{"formula": "Yb2InSi3", "sg": "Amm2", "xc": "ML-DFT-r2SCAN", "rigidity modulus [GPa]": 44}
{"formula": "Ac2MnO4 (actinium manganese oxide)", "sg": "P42/ncm, no. 138", "xc": "ML-r²SCAN+U and HSE06", "static dielectric constant κ": 27}
{"formula": "Ag2CdSnTe4 (silver cadmium tin telluride)", "sg": "I-42m, no. 121", "case": "H_i", "xc": "an ML model of the study of a defect (r²SCAN, against HSE06's band edges)", "remark": "further charges may be stable", "ΔH_f of the defect at E_F = E_VBM + E_g/2 in its most favorable growth limit [eV]": 1.5}
{"formula": "Gd-Fe-Ga compound GdFe6Ga6", "sg": "Immm, no. 71", "case": "(010) facet", "xc": "an ML model of the study of adsorption in HSE06+D4 (starting from r²SCAN's structures)", "HSE06-D4 E_ad of H [eV]": -0.8}
{"formula": "amorphous Fe42Zn37B21 oxide", "xc": "ML-r²SCAN+rVV10", "remark": "a learned potential made the glass", "mass density ρ_m [g cm⁻³]": 4.7}
{"formula": "MgZn7O8", "sg": "Cm", "case": "Ni on Mg's site", "xc": "ML-r²SCAN with HSE06 band edges", "remark": "further charges may be stable", "donor level (+/0) above E_v [eV]": 1.3}
{"formula": "BaZrCl6 (barium zirconium chloride)", "sg": "C2/m, no. 12", "xc": "ML-r²SCAN+rVV10", "hole effective mass m_p* [m_e]": 2.1}
{"formula": "a-Al2O3-TiO2 (molar ratio 65.3:34.7)", "xc": "ML-r²SCAN with HSE06's shift", "remark": "a learned potential made the glass; this method failed a lab check", "estimated optical gap E_opt from Tauc extrapolation [eV]": 4.3}
{"formula": "Ca3Be3WN6 (calcium beryllium tungsten nitride)", "sg": "Pna21, no. 33", "xc": "ML-r²SCAN+rVV10", "hole effective mass m_p* [m_e]": 2.1}
{"formula": "Sr-Mg compound Sr2Mg7", "sg": "R-3m, no. 166", "xc": "ML-DFT-r2SCAN", "estimated E_g [eV]": 0.0}
{"formula": "La-Cd-Ga-Cu compound La3CdGa2Cu3", "sg": "C2221, no. 20", "xc": "ML-DFT-r2SCAN", "Drude plasma energy ħΩ_p [eV]": 2.6}
{"formula": "Cu3Au(111) on LiCl(001) (rock salt structure)", "xc": "ML-r²SCAN+rVV10 with HSE06 band edges", "Schottky barrier Φ_n [eV]": 4.2}
{"formula": "Ca6N2Te3", "sg": "I4/mmm, no. 139", "xc": "ML-r²SCAN and r²SCAN+rVV10", "static dielectric constant κ": 15}
{"formula": "Ca3Y2Sb4 (calcium yttrium antimonide)", "sg": "P21/c, no. 14", "case": "(001) facet", "xc": "ML-DFT-r2SCAN", "E_surf [J m⁻²]": 0.7}
{"formula": "GeRhSe", "sg": "P21, no. 4", "case": "As_Se", "xc": "ML-DFT-HSE06", "remark": "further charges may be stable", "acceptor level (0/−) above E_v [eV]": 0.0}
{"formula": "SrAuScTe3 (strontium gold scandium telluride)", "sg": "P21/m, no. 11", "case": "(10-1) facet", "xc": "ML-RPBE", "energy of adsorption of CO (GGA-RPBE) [eV]": -0.3}
{"formula": "Zr2PAsTe2", "sg": "Pmmn", "xc": "ML-DFT-r2SCAN", "formation energy per atom [eV atom⁻¹]": -1.0}
{"formula": "Bi7ScMo6O30", "sg": "R-3", "xc": "ML-r²SCAN+U", "incompressibility [GPa]": 56}
{"formula": "CaPt2As (calcium platinum arsenide)", "sg": "Pnma, no. 62", "xc": "ML-DFT-r2SCAN", "intrinsic resistivity at 300 K [μΩ cm]": 81}
{"formula": "HfRu on an a-Al2O3 substrate", "xc": "ML-DFT-r2SCAN", "remark": "a learned potential made the glass; this method failed a lab check", "effective workfunction Φ_eff [eV]": 3.8}
{"formula": "hexagonal ZrB2(0001) contact to orthorhombic Ag5SbS4(110)", "xc": "ML-r²SCAN+rVV10 with HSE06 band edges", "remark": "this method failed a lab check", "Schottky barrier Φ_n [eV]": 0.6}
{"formula": "Hf2Mn6Fe3B4Ru5", "sg": "R-3m", "case": "(10-11) surface", "xc": "ML-DFT-r2SCAN", "E_surf [J m⁻²]": 2.4}
{"formula": "Cu(111) contact to 1L Bi2Se3", "xc": "ML-r²SCAN+rVV10", "unrelaxed work of adhesion [J m⁻²]": 1.1}
{"formula": "Li-Ti-Al compound LiTi2Al3", "sg": "P4/mmm, no. 123", "xc": "ML-DFT-r2SCAN", "estimated E_g [eV]": 0.0}